Approximate values: calculated results with some random noise added.

Property: upper bound on the migration barrier (in all three dimensions); system: Pd migration by the interstitial mechanism in GeO2 (P3121, α-quartz, charge +2); approximate DFT (r2SCAN) value: 1.95 eV.
For interstitial B (Bᵢ) diffusion in tetragonal ordered In₀.₅Ga₀.₅As (P4̄m2, ordered zinc-blende, q=+1), the approximate DFT (r2SCAN) upper bound on the migration barrier (in all three dimensions) is about 1.16 eV.
For interstitial K (Kᵢ) diffusion in hexagonal BeO (P6₃mc, wurtzite, q=+1), the upper bound on the migration barrier (in all three dimensions) expected from approximate DFT (r2SCAN) is 1.4 eV.
The upper bound on the migration barrier (in all three dimensions) that approximate DFT (r2SCAN) assigns to vacancy-mediated Ca diffusion on the Zn sublattice in hexagonal OZn (P6₃mc, wurtzite, q=-2) is 0.9 eV.
We consider interstitial Ti (Tiᵢ) diffusion in orthorhombic HfO₂ (Pca2₁, polar orthorhombic, q=+4), for which the approximate DFT (r2SCAN) upper bound on the migration barrier (in all three dimensions) is 3.62 eV.
For interstitial S (Sᵢ) diffusion in cubic Al₅O₁₂Y₃ (Ia3̄d, garnet, q=-2) (remark: r2SCAN's barrier changed by +0.52 eV from the smaller supercell to the larger, so it may not be converged in the cell's size; In r2SCAN a form with the displaced host atom further from the guest, or the host further rearranged, lies up to 0.4 eV below the lowest compact form), the upper bound on the migration barrier (in all three dimensions) expected from approximate DFT (r2SCAN) is 2.1 eV.
Using approximate DFT (r2SCAN), we find that the upper bound on the migration barrier (in all three dimensions) for interstitial He (Heᵢ) diffusion in monoclinic GaInO₄Zn (P2/m, ordered crystalline, q=0) is 2.76 eV.
Going by approximate DFT (r2SCAN), the upper bound on the migration barrier (in all three dimensions) for N migration by the interstitial mechanism in WSe2 (P63/mmc, bulk 2H, charge -1) should be 4.03 eV.
For interstitial Si (Siᵢ) diffusion in hexagonal MoS₂ (P6₃/mmc, bulk 2H, q=+2), the approximate DFT (r2SCAN) upper bound on the migration barrier (in all three dimensions) is 4.14 eV.
